Machine-learning estimates, not calculations

We ran ML-predicted r²SCAN+rVV10 on I41/amd Mo2N(001) on P42/mnm MnO2(100) (remark: this method failed a lab check: work of separation) and found that its ideal work of separation is 2.83 J/m².
We ran ML-predicted r²SCAN+rVV10 on the Ni$_3$Se$_2$ (10$\bar{1}$1) [R32]/CuAu$_3$ (111) [Pm$\bar{3}$m] interface and found that its ideal work of separation is 1.31 J/m².
We ran ML-predicted r²SCAN+rVV10 on the SiO$_2$ (101) [I$\bar{4}$2d]/SrCaGe (100) [Pnma] interface and found that its ideal work of separation is 2.17 J/m².
When Mo(110) on TiSi(001) (FeB structure) is calculated with ML-predicted r²SCAN+rVV10 (remark: this method has passed no lab check, and failed one on pairs that react), the ideal work of separation is 3.87 J/m².
We ran ML-predicted r²SCAN+rVV10 on the TaRu (101) [P4/mmm]/CdSe (10$\bar{1}$0) [P6$_3$mc] interface (remark: this method failed a lab check: work of separation) and found that its ideal work of separation is 1.7 J/m².
We ran ML-predicted r²SCAN+rVV10 on the WN (0001) [P$\bar{6}$m2]/InP (111)B [F$\bar{4}$3m] interface (remark: this method failed a lab check: work of separation) and found that its ideal work of separation is 3.78 J/m².
We ran ML-predicted r²SCAN+rVV10 on the BeO (0001)A [P6$_3$mc]/KLaTe$_2$ (0001) [R$\bar{3}$m] interface and found that its ideal work of separation is 0.47 J/m².
We ran ML-predicted r²SCAN+rVV10 on the HfW$_2$ (111) [Fd$\bar{3}$m]/GaP (110) [F$\bar{4}$3m] interface (remark: this method failed a lab check: work of separation) and found that its ideal work of separation is 3.45 J/m².
We ran ML-predicted r²SCAN+rVV10 on Pm-3m LaB6(111) on P63mc ZnO(11-20) (remark: this method failed a lab check: work of separation) and found that its ideal work of separation is 1.51 J/m².
When the ZrB$_2$ (0001) [P6/mmm]/FeB (110) [Pnma] interface is calculated with ML-predicted r²SCAN+rVV10, the ideal work of separation is 4.13 J/m².
We ran ML-predicted r²SCAN+rVV10 on the NdMg$_2$ (111) [Fd$\bar{3}$m]/TiRe (100) [Pm$\bar{3}$m] interface and found that its ideal work of separation is 3.69 J/m².
We ran ML-predicted r²SCAN+rVV10 on the Ta$_2$B (001) [I4/mcm]/AlGaAs$_2$ (100) [P$\bar{4}$m2] [zincblende (110)] interface (remark: this method failed a lab check: work of separation) and found that its ideal work of separation is 2.85 J/m².
When P-4m2 CdZnTe2(112) [zincblende (110)] on Fm-3m Mg2Si(110) is calculated with ML-predicted r²SCAN+rVV10, the ideal work of separation is 1.32 J/m².
We ran ML-predicted r²SCAN+rVV10 on the ScSi (010) [Cmcm]/LaTaO$_4$ (100) [P2$_1$/c] interface (remark: this method failed a lab check: work of separation) and found that its ideal work of separation is 1.73 J/m².
We ran ML-predicted r²SCAN+rVV10 on F-43m InAs(100) on I4/mmm Ca4P2O(001) and found that its ideal work of separation is 0.97 J/m².
When the W (110) [Im$\bar{3}$m]/La (100) [Fm$\bar{3}$m] interface is calculated with ML-predicted r²SCAN+rVV10, the ideal work of separation is 3.04 J/m².
When the NbO (100) [Pm$\bar{3}$m]/LaSe (100) [Fm$\bar{3}$m] interface is calculated with ML-predicted r²SCAN+rVV10, the ideal work of separation is 2.49 J/m².
When Cmcm Zr3AlN(010) on Fm-3m Ca(111) is calculated with ML-predicted r²SCAN+rVV10, the ideal work of separation is 1.99 J/m².
When the CaSnO$_3$ (001) [Pnma]/NdRhO$_3$ (001) [Pnma] interface is calculated with ML-predicted r²SCAN+rVV10, the ideal work of separation is 3.1 J/m².
When Fm-3m Au(100) on I4/mcm Mo2B(101) is calculated with ML-predicted r²SCAN+rVV10, the ideal work of separation is 3.47 J/m².
When the Au (111) [Fm$\bar{3}$m]/TiN (100) [Fm$\bar{3}$m] interface is calculated with ML-predicted r²SCAN+rVV10, the ideal work of separation is 1.56 J/m².
When the ZnTe (110) [F$\bar{4}$3m]/Ba$_3$W$_2$O$_9$ (01$\bar{1}$2) [R$\bar{3}$c] interface is calculated with ML-predicted r²SCAN+rVV10, the ideal work of separation is 0.5 J/m².
We ran ML-predicted r²SCAN+rVV10 on the Pd$_3$Sn (110) [Pm$\bar{3}$m]/RbHoO$_2$ (10$\bar{1}$1) [R$\bar{3}$m] interface (remark: this method failed a lab check: work of separation) and found that its ideal work of separation is 1.12 J/m².
We ran ML-predicted r²SCAN+rVV10 on the HfH$_2$ (101) [I4/mmm]/TaNi$_2$ (001) [I4/mmm] interface and found that its ideal work of separation is 3.46 J/m².
We ran ML-predicted r²SCAN+rVV10 on Pb(111) on PtSi(011) (MnP structure) (remark: this method has passed no lab check, and failed one on pairs that react) and found that its ideal work of separation is 1.34 J/m².
When the ZrN (100) [Fm$\bar{3}$m]/BaS (100) [Fm$\bar{3}$m] interface is calculated with ML-predicted r²SCAN+rVV10 (remark: this method failed a lab check: work of separation), the ideal work of separation is 0.8 J/m².
We ran ML-predicted r²SCAN+rVV10 on Fm-3m CsH(110) on I-42d CuInS2(110) and found that its ideal work of separation is 1.07 J/m².
When the Mg (10$\bar{1}$1) [P6$_3$/mmc]/MgCu$_2$ (111) [Fd$\bar{3}$m] interface is calculated with ML-predicted r²SCAN+rVV10, the ideal work of separation is 2.37 J/m².
We ran ML-predicted r²SCAN+rVV10 on R-3c Ga2O3(01-12) on P63/mmc BaAgSb(10-10) and found that its ideal work of separation is 0.89 J/m².
We ran ML-predicted r²SCAN+rVV10 on the NiSi (001) [Pnma]/NiSb (0001) [P6$_3$/mmc] interface and found that its ideal work of separation is 3.26 J/m².
When Fm-3m Co2MnSi(110) on R-3m RbSmO2(10-14) is calculated with ML-predicted r²SCAN+rVV10 (remark: this method failed a lab check: work of separation), the ideal work of separation is 1.03 J/m².
When the W (111) [Im$\bar{3}$m]/Er$_2$O$_2$Se (0001) [P$\bar{3}$m1] interface is calculated with ML-predicted r²SCAN+rVV10 (remark: this method failed a lab check: work of separation), the ideal work of separation is 2.14 J/m².